Properties predicted by machine learning for possibly hypothetical materials (not first-principles results).

amorphous silicon tantalum oxynitride (Ta/(Si+Ta) = 0.11, N/(N+O) = 0.38)
functional: ML-DFT-r2SCAN
remark: a learned potential made the glass
energy of formation (E<sub>form</sub>): -2.09 eV atom⁻¹